These calculated values have been blurred a little, so none is exact

At the approximate HSE06 hybrid DFT level, C on O's site next to Ta on Zr's site in monoclinic ZrO2 [P21/c] (remark: the host may rearrange around C_O–Ta_Zr(+7); C_O–Ta_Zr(+7) may not be converged; C_O(+6) may not be converged) shows an E_bind (positive means attraction) for C_O⁶⁺ + Ta_Zr⁺ -> (C_O-Ta_Zr)⁷⁺ of -0.99 eV.
According to approximate HSE06 hybrid DFT, a defect pair of a fluorine-for-oxygen substitution and a fluorine-for-oxygen substitution (F_O–F_O) in theta-aluminium oxide has an E_bind (positive means attraction) for F_O⁻ + F_O⁺ -> (F_O-F_O)⁰ of 1.42 eV.
According to approximate HSE06 hybrid DFT, a defect pair of a barium-for-hafnium substitution and a barium-for-hafnium substitution (Ba_Hf–Ba_Hf) in monoclinic hafnium dioxide has an E_bind (positive means attraction) for n-type limit, EF = Ec of 0.16 eV.
At the approximate HSE06 hybrid DFT level, a defect pair of a beryllium-for-gallium substitution and an interstitial hydrogen atom (Be_Ga–H_i) in β-gallia shows an E_bind (positive means attraction) for EF = Ev + Eg/2 of 0.83 eV.
At the approximate HSE06 hybrid DFT level, a defect pair of a lanthanum-for-zirconium substitution and a tantalum-for-hafnium substitution (La_Zr–Ta_Hf) in ordered Hf0.5Zr0.5O2 [No. 7] (ordered mixed crystal) shows an E_bind (positive means attraction) for La_Zr⁻ + Ta_Hf⁺ -> (La_Zr-Ta_Hf)⁰ of 0.56 eV.
At the approximate HSE06 hybrid DFT level, a defect pair of gallium on a lattice site and nitrogen on a lattice site (Ga_Ge–N_Ge) in alpha-germanium shows an E_bind (positive means attraction) for Ga_Ge⁻ + N_Ge⁻ -> (Ga_Ge-N_Ge)²⁻ of 0.59 eV.
At the approximate HSE06 hybrid DFT level, an oxygen–silicon divacancy (V_O–V_Si) in alpha-quartz silicon dioxide shows an E_bind (positive means attraction) for V_O⁰ + V_Si⁰ -> (V_O-V_Si)⁰ of 4.99 eV.
At the approximate HSE06 hybrid DFT level, a defect pair of antimony on a lattice site and an interstitial nickel atom (Sb_Si–Ni_i) in diamond cubic elemental silicon shows an E_bind (positive means attraction) for n-type limit, EF = Ec of -0.11 eV.
According to approximate HSE06 hybrid DFT, a defect pair of an aluminum-for-titanium substitution and an yttrium-for-titanium substitution (Al_Ti–Y_Ti) in anatase (titania) (remark: the host may rearrange around Y_Ti(+1)) has an E_bind (positive means attraction) for Al_Ti⁻ + Y_Ti⁺ -> (Al_Ti-Y_Ti)⁰ of 0.99 eV.
According to approximate HSE06 hybrid DFT, a defect pair of a strontium-for-lanthanum substitution and an interstitial hydrogen atom (Sr_La–H_i) in hexagonal lanthanum(III) oxide has an E_bind (positive means attraction) for Sr_La⁻ + H_i⁻ -> (Sr_La-H_i)²⁻ of 0.06 eV.
At the approximate HSE06 hybrid DFT level, a defect pair of a nitrogen-for-oxygen substitution and an interstitial hydrogen atom (N_O–H_i) in zircon-type hafnium orthosilicate shows an E_bind (positive means attraction) for N_O⁺ + H_i⁺ -> (N_O-H_i)²⁺ of 0.47 eV.
According to approximate HSE06 hybrid DFT, a defect pair of a calcium-for-aluminum substitution and a nitrogen vacancy (Ca_Al–V_N) in wurtzite aluminium nitride has an E_bind (positive means attraction) for Ca_Al⁻ + V_N⁻ -> (Ca_Al-V_N)²⁻ of 0.89 eV.
At the approximate HSE06 hybrid DFT level, a defect pair of a carbon-for-sulfur substitution and an interstitial hydrogen atom (C_S–H_i) in 2H-tungsten disulphide [No. 194] shows an E_bind (positive means attraction) for p-type limit, EF = Ev of 2.53 eV.
At the approximate HSE06 hybrid DFT level, a defect pair of a boron-for-carbon substitution and a carbon self-interstitial (B_C–C_i) in 4H-carborundum (remark: B_C–C_i(+3) has rearranged away from the named sites) shows an E_bind (positive means attraction) for B_C⁺ + C_i²⁺ -> (B_C-C_i)³⁺ of 5.75 eV.
At the approximate HSE06 hybrid DFT level, a defect pair of arsenic on a lattice site and sulfur on a lattice site (As_C–S_C) in diamond (carbon) (remark: As_C–S_C(0) has rearranged away from the named sites; the host may rearrange around As_C–S_C(0)) shows an E_bind (positive means attraction) for As_C⁰ + S_C⁰ -> (As_C-S_C)⁰ of 3.05 eV.
At the approximate HSE06 hybrid DFT level, Al on Ge's site next to Y on Ge's site in alpha-quartz GeO2 [P3121] (remark: Al_Ge–Y_Ge can rearrange into a lower defect; Y_Ge can rearrange into a lower defect) shows an E_bind (positive means attraction) for Al_Ge⁻ + Y_Ge⁻ -> (Al_Ge-Y_Ge)²⁻ of -0.84 eV.